These calculated values have been blurred a little, so none is exact.

With approximate PBE0, the (0/-) acceptor level above the valence band for the vacancy–O complex (V_F–O_F) in fluorite CaF2 is 8.5 eV.
Approximate HSE puts the (0/-) acceptor level above the valence band for the Sr–Al complex (Sr_Hf–Al_Hf) in HfZrO4 (No. 7, ordered alloy phase) (remark: the host may rearrange around Al_Hf–Sr_Hf(0); the host may rearrange around Al_Hf–Sr_Hf(-1)) at about 1.07 eV.
Approximate HSE puts the (0/-) acceptor level above the valence band for B on Ga's site next to Cd on Ga's site in wurtzite GaN (P63mc) at about 0.31 eV.
Within approximate PBE0, the (-/2-) double acceptor level above the valence band for the N–B complex (N_O–B_Si) in sinoite (Si2N2O) comes to about 3.75 eV.
For the Y–C complex (Y_Hf–C_O) in HfZrO4 (No. 7, ordered alloy phase) (remark: the host may rearrange around C_O–Y_Hf(+5); C_O–Y_Hf(+5) may not be converged; the host may rearrange around C_O–Y_Hf(+3)), the (5+/3+) transition level above the valence band expected from approximate HSE is 2.19 eV.
For a system consisting of the N–Ga complex (N_As–Ga_As) in GaAs, the approximate r²SCAN (+/0) donor level above the valence band is about 0.06 eV.
Q: What is the approximate r²SCAN (2+/0) transition level above the valence band for the F–Cl complex (F_O–Cl_O) in monoclinic Ga2O3 (remark: the host may rearrange around Cl_O–F_O(0); at or just beyond a band edge in HSE06)? A: about 3.35 eV.
The approximate HSE functional places the (+/0) donor level above the valence band for the Mn–In complex (Mn_Ga–In_Ga) in GaN at about 1.2 eV.
With the approximate r²SCAN functional, the (4+/2+) transition level above the valence band for a S dopant on an O site in monoclinic Ga2O3 (remark: S_O(+4) may not be converged; the host may rearrange around S_O(+4)) works out to 0.12 eV.
Estimated (2-/4-) transition level above the valence band for Sn on Hf's site next to a vacancy of Hf in monoclinic HfO2 (P21/c) (remark: the host may rearrange around Sn_Hf–v_Hf(-2); Sn_Hf–v_Hf(-4) may not be converged; Sn_Hf–v_Hf can rearrange into a lower defect) (approximate PBE0): about 3.57 eV.
Property: (2+/+) double donor level above the valence band; system: Au on Si's site next to interstitial Na in diamond cubic Si (Fd-3m) (remark: at or just beyond a band edge in HSE06); approximate HSE value: about -0.44 eV.
Property: (+/0) donor level above the valence band; system: Cl on O's site next to Li on Ga's site in β-Ga2O3 (C2/m); approximate r²SCAN value: 0.8 eV.
In the case of C on Si's site next to Ga on Si's site in α-quartz SiO2 (P3221) (remark: the host may rearrange around C_Si–Ga_Si(+1)), the (+/0) donor level above the valence band from approximate r²SCAN is -0.12 eV.
Question: For the Mg–Be complex (Mg_B–Be_B) in h-BN (No. 194) (remark: Be_B–Mg_B(0) has rearranged away from the named sites; Be_B–Mg_B(-1) has rearranged away from the named sites), what is the (0/-) acceptor level above the valence band in approximate PBE0? Answer: 2.3 eV.
Turning to the Y–Al complex (Y_Hf–Al_Hf) in monoclinic HfO2 (No. 14) (remark: the host may rearrange around Al_Hf–Y_Hf(0)), the approximate PBE0 (0/2-) transition level above the valence band amounts to about 1.8 eV.
The (3+/+) transition level above the valence band for Na on Zn's site next to S on O's site in wurtzite ZnO (P63mc), according to approximate PBE0, is about 1.48 eV.
For Se on Si's site in diamond cubic Si (Fd-3m), approximate HSE gives the (2+/+) double donor level above the valence band as 0.72 eV.
